Task: estimate the ML-DD-RSH-CAM result for Na at the Ca position in CaMg$_3$(CO$_3$)$_4$ in No. 155 (remark: further charges may be stable).
Answer: (0/1−) acceptor level above the valence band 2.4 eV

Q: What does ML-r2SCAN with HSE06 band edges give for Mn on Sc's site in ScVO4 in Cmcm (remark: further charges may be stable)?
A: The (0/1−) acceptor level above the valence band is 3.0 eV.

Task: estimate the ML-HSE06 hybrid DFT result for Al at the Si position in Mg$_2$SiO$_4$ (dimagnesium silicate) in No. 36 (remark: further charges may be stable).
Answer: (0/1−) acceptor level above the valence band 0.6 eV

Task: estimate the ML-r2SCAN with HSE06 band edges result for a N antisite on the Be site in BeZn$_3$SiN$_4$ in No. 194 (remark: further charges may be stable).
Answer: (0/1−) acceptor level above the valence band 1.4 eV

Q: What does ML-HSE06 hybrid DFT give for an O vacancy defect in lanthanum rhenium oxide (La$_2$Re$_2$O$_7$) in No. 227 (remark: further charges may be stable)?
A: The (0/1−) acceptor level above the valence band is 1.8 eV.

Q: What does ML-HSE06 hybrid DFT give for F at the Sr position in indium strontium sulfide (In$_2$SrS$_4$) in No. 62 (remark: further charges may be stable)?
A: The (0/1−) acceptor level above the valence band is 0.8 eV.

Task: estimate the ML-HSE06 hybrid DFT result for Mg at the Al position in gallium aluminum antimonide (Ga$_2$AlSb$_3$) in No. 119 (remark: further charges may be stable).
Answer: (0/1−) acceptor level above the valence band 0.0 eV

Task: estimate the ML-r2SCAN with HSE06 band edges result for Sb vacancy in MgSb2 in P43212 (remark: further charges may be stable).
Answer: (0/1−) acceptor level above the valence band 0.8 eV

Q: What does ML-DD-RSH-CAM give for Li at the Zn position in Zn$_2$TeSe in No. 122 (remark: further charges may be stable)?
A: The (0/1−) acceptor level above the valence band is 0.1 eV.

Q: What does ML-HSE06 hybrid DFT give for Hf on Ti's site in Ga4TiO8 in C2/m (remark: further charges may be stable)?
A: The (0/1−) acceptor level above the valence band is 4.2 eV.

Task: estimate the ML-DD-RSH-CAM result for N at the Se position in calcium yttrium hafnium selenide (CaY$_2$HfSe$_6$) in No. 12 (remark: further charges may be stable).
Answer: (0/1−) acceptor level above the valence band 0.3 eV

Q: What does ML-HSE06 hybrid DFT give for S on F's site in Te2O3F2 in P-1 (remark: further charges may be stable)?
A: The (0/1−) acceptor level above the valence band is 1.8 eV.

Q: What does ML-r2SCAN+rVV10 with HSE06 band edges give for N on Se's site in CuAlSnSe4 in I-4 (remark: further charges may be stable)?
A: The (0/1−) acceptor level above the valence band is 0.7 eV.

Task: estimate the ML-r2SCAN with HSE06 band edges result for Te on As's site in Sb3AsTe6 in R3m (remark: further charges may be stable).
Answer: (0/1−) acceptor level above the valence band 0.3 eV

Q: What does ML-HSE06 hybrid DFT give for Cr on Y's site in SrY2Si3O10 in P-1 (remark: further charges may be stable)?
A: The (0/1−) acceptor level above the valence band is 4.2 eV.

Task: estimate the ML-HSE06 hybrid DFT result for P at the Se position in Mg$_4$TeSe$_3$ in No. 166 (remark: further charges may be stable).
Answer: (0/1−) acceptor level above the valence band 0.0 eV

Task: estimate the ML-HSE06 hybrid DFT result for S at the P position in lithium barium phosphide (LiBaP) in No. 129 (remark: further charges may be stable).
Answer: (0/1−) acceptor level above the valence band 1.6 eV

Task: estimate the ML-HSE06 hybrid DFT result for a Mo antisite on the Te site in MoTe$_2$ (molybdenum(IV) telluride) in No. 160 (remark: further charges may be stable).
Answer: (0/1−) acceptor level above the valence band 0.7 eV

Task: estimate the ML-r2SCAN with HSE06 band edges result for N at the O position in NaPO$_3$ (sodium metaphosphate) in No. 14 (remark: further charges may be stable).
Answer: (0/1−) acceptor level above the valence band 2.7 eV

Q: What does ML-HSE06 hybrid DFT give for an Ag antisite on the Cd site in Ag$_2$CdTeS$_4$ in No. 82 (remark: further charges may be stable)?
A: The (0/1−) acceptor level above the valence band is 0.2 eV.

Task: estimate the ML-HSE06 hybrid DFT result for Br at the S position in SrS$_3$ (strontium trisulfide) in No. 113 (remark: further charges may be stable).
Answer: (0/1−) acceptor level above the valence band 1.4 eV

Task: estimate the ML-r2SCAN+rVV10 with HSE06 band edges result for F vacancy in CH10AlFN2O6P2 in Cmcm (remark: further charges may be stable).
Answer: (0/1−) acceptor level above the valence band 6.0 eV

Q: What does ML-DD-RSH-CAM give for Sn at the Cu position in H$_2$Cu$_3$F$_8$ in No. 12 (remark: further charges may be stable)?
A: The (0/1−) acceptor level above the valence band is 6.3 eV.

Task: estimate the ML-HSE06 hybrid DFT result for P at the S position in Ge$_3$Ir$_2$S$_3$ in No. 148 (remark: further charges may be stable).
Answer: (0/1−) acceptor level above the valence band 0.0 eV